We used a machine-learned model to estimate what the named method would give for every value below; these are not calculations or measurements. Some random noise has been added.

In the case of Pt(001) bonded to rutile-type TiO2(100) with F at 8.6 atoms per nm² in between (remark: not checked against measurements), the relaxed separation work from ML-estimated r2SCAN is 0.9 J/m².
The interfacial work of separation obtained with ML-estimated r2SCAN+rVV10 for the Ir(001)/ZrO2(-111) (baddeleyite structure) junction incorporating 9.0 atoms of O per square nanometre (remark: this method failed a lab check: a work of adhesion's change between two substrates) is 1.2 J/m².
Modelling the Ni(111)/polar orthorhombic hafnia-type ZrO2(100) interface after the addition of a sheet density of 1.0e15 S atoms per cm² (remark: not checked against measurements) with ML-estimated r2SCAN, one finds that the relaxed interfacial work of separation is 0.1 J/m².
With ML-estimated r2SCAN+rVV10, the work of adhesion (energy per area to part the interface into relaxed surfaces, leaving the impurity where the energy is lower) for Ag(001)/rutile-type MgF2(110) with 1.0e15 S atoms per square centimetre between film and substrate (remark: this method failed a lab check: a work of adhesion's change between two substrates) is 0.41 J/m².
